Neural-network predictions for known or invented materials (not simulated directly).

Within ML-DFT-r2SCAN, Yb3Ni13B2 (Cmcm) is found to have a shear modulus of 74 GPa.

Within ML-DFT-HSE06, Nd$_3$Ga$_6$Mo$_4$O$_{22}$ (I$\bar{4}$2d, #122) is found to have a high-frequency relative permittivity of 4.8.

Within ML-DFT-r2SCAN, AgSn$_2$ZrSe$_4$ (Cmm2, #35) is found to have a predicted bandgap of 0.0 eV.

Interstitial Se in Mn2TiSe4 (Pnma) (in the growth that favours it most) was studied in ML-r²SCAN with HSE06 band edges (remark: further charges may be stable), where its defect formation enthalpy with the Fermi energy at midgap equals 1.4 eV.

Within ML-HSE06+SOC, the Si$_{0.9375}$Ge$_{0.03125}$Sn$_{0.03125}$–germanium heterointerface on Ge(001) (remark: this method failed a lab check) is found to have a conduction band discontinuity ΔE$_c$ (positive if higher in Ge) of 0.7 eV.

the platinum(111)/orthorhombic perovskite-type lanthanum indate (100) interface was studied in ML-r²SCAN+rVV10 (remark: this method failed a lab check), where its W$_{sep}$ equals 1.7 J/m^2.

Within ML-r²SCAN with HSE06 band edges, a Cl-on-O antisite defect in SrYO$_2$Cl (Cmcm, #63) (remark: further charges may be stable) is found to have a trap level E$_t$ − E$_v$ (0/−) of 5.3 eV.

Within ML-DFT-r2SCAN, CaPd$_2$Ga$_2$ (I4/mmm, #139) is found to have a shear modulus of 24 GPa.

Within ML-r²SCAN+rVV10, the rhombohedral Ba$_3$P$_2$O$_8$(01$\bar{1}$5)/tetragonal mercuric iodide (001) interface (remark: this method failed a lab check) is found to have a W$_{sep}$ of 0.3 J/m^2.

Ho$_2$Ti$_2$O$_7$ (holmium titanate) (I$\bar{4}$3m, #217) was studied in ML-DFT-r2SCAN, where its hole effective mass equals 3.2 m_e.

amorphous Ti–Ca–O (23.7 at.% Ti, 14.5 at.% Ca and 61.8 at.% O) was studied in ML-DFT-r2SCAN (remark: a learned potential made the glass), where its dielectric constant κ (static) equals 21.

Pu$_2$Sb$_2$H (P$\bar{4}$m2, #115) was studied in ML-DFT-r2SCAN, where its compression modulus equals 56 GPa.

The (102) surface of MnCdGeTe3 (P-4) was studied in ML-DFT-r2SCAN, where its surface energy γ equals 0.3 J/m^2.

Within ML-DFT-HSE06, ordered Cs$_{1.5}$Li$_{1.5}$Y$_4$ScO$_9$ (P1, #1) is found to have a predicted bandgap of 5.1 eV.

MgGa$_4$Se$_2$S$_3$ (P1, #1) was studied in ML-r²SCAN+rVV10, where its average linear thermal expansivity at T = 300 K equals 8 10⁻⁶/K.

Mo in dilute solid solution in W (tungsten) was studied in ML-DFT-r2SCAN, where its solution energy E$_{sol}$ (elemental solute reference) equals -0.1 eV.

Within ML-DFT-r2SCAN, Mg$_3$PtFe$_2$ (P$\bar{3}$m1, #164) is found to have an electrical resistivity at 300 K of 22 μΩ-cm.

Within ML-DFT-r2SCAN, Ca$_2$Pt$_3$O$_8$ (R$\bar{3}$m, #166) (at 300 K) is found to have a phonon thermal conductivity of the isotopically pure crystal of 28 W/mK.

The (100) surface of ZnSb2O4 (P213) was studied in ML-r²SCAN+rVV10, where its VBM depth below vacuum equals 5.9 eV.

Nb$_2$Zn$_3$Co$_3$As$_2$O$_{16}$ (P2$_1$/c, #14) was studied in ML-r²SCAN+U, where its electron effective mass equals 1.5 m_e.

amorphous Si–B–O–N (26.9 at.% Si, 15.1 at.% B, 20.9 at.% O and 37.1 at.% N) was studied in ML-r²SCAN+rVV10 (remark: a learned potential made the glass), where its mass density equals 2.5 g/cm3.

Within ML-r²SCAN+rVV10, amorphous Al–Si–La–O–N (20.1 at.% Al, 13.7 at.% Si, 9 at.% La, 29.8 at.% O and 27.5 at.% N) (remark: a learned potential made the glass) is found to have a ΔE$_f$ of -2.3 eV atom⁻¹.

Within ML-r²SCAN+rVV10, amorphous Ti–Al–Zr–O (12.4 at.% Ti, 12 at.% Al, 11 at.% Zr and 64.7 at.% O) (remark: a learned potential made the glass) is found to have a mass density of 4.3 g/cm3.

Within ML-DFT-r2SCAN, FePt(CAs)$_6$ (P$\bar{1}$, #2) is found to have a predicted bandgap of 0.3 eV.

Within ML-r²SCAN+rVV10, K2Te6O4Br2·2H2O (P21/c) is found to have a ΔE$_f$ of -1.0 eV atom⁻¹.

Within ML-DFT-PBEsol, the (1 5 1) TiOsC$_3$ surface (Cmcm, #63) is found to have an E$_{vac}$ − E$_F$ of 4.4 eV.

amorphous Ga0.6Zr0.4O1.46N0.16 on 4H-SiC was studied in ML-r²SCAN with hybrid band edges (remark: a learned potential made the glass; this method failed a lab check), where its conduction band discontinuity ΔE$_c$ (positive if higher in Ga$_{0.6}$Zr$_{0.4}$O$_{1.46}$N$_{0.16}$) equals -0.1 eV.

the (0 0 1) Mg$_2$PtO$_4$ surface (Imma, #74) was studied in ML-DFT-r2SCAN, where its VBM depth below vacuum equals 5.6 eV.

C$_3$H$_3$NiCsO$_6$ (I$\bar{4}$, #82) was studied in ML-r²SCAN+U+rVV10 and HSE06, where its high-frequency relative permittivity equals 2.4.

Within ML-DFT-r2SCAN, amorphous NiYNbP (atomic ratio Ni:Y:Nb:P = 79:9:3:9) (remark: a learned potential made the glass) is found to have a mass density of 8.1 g/cm3.

a film of niobium trialuminide on aluminum nitride (10$\bar{1}$0) was studied in ML-DFT-r2SCAN, where its interfacial energy equals 2.3 J/m^2.

Sc$_2$CuGa$_2$ (C2/m, #12) was studied in ML-DFT-r2SCAN, where its electrical resistivity at 300 K equals 51 μΩ-cm.